Within an ML model of a learned potential, amorphous Ge17Si16Sb4Te53S10 is found to have a volumetric mass density of 4.49 g cm⁻³.
Ba2CrO6Ta (P21/m, monoclinic) was studied in ML-r2SCAN+U, where its predicted VBM–CBM gap equals 2.40 eV.
Within ML-r2SCAN+rVV10, Ni(001) on TiSi2(111) (C49 structure) (remark: this method failed a lab check) is found to have a W_sep of 4.26 J m⁻².
the junction between ZnCdSe (6.25% Zn) and InAlSb (6.25% In), strained to InP (001) was studied in ML-HSE06 + SOC (remark: this method failed a lab check), where its valence-band edge of the first layer above that of the second layer equals -1.35 eV.
AgCl2K5O2 (Cmmm, orthorhombic) was studied in ML-HSE06, where its electronic contribution to the dielectric constant equals 2.64.
Within ML-r2SCAN, BiCa4Si (C2/c, monoclinic) is found to have an unscreened plasma frequency of 1.83 eV.
F6RaSn (R-3, rhombohedral) was studied in ML-r2SCAN, where its hole effective mass m_p* equals 10.1 m₀.
Within ML-r2SCAN, Ba4MgO30Ta10 (Imm2, orthorhombic) is found to have a formation energy from the elements of -3.24 eV per atom.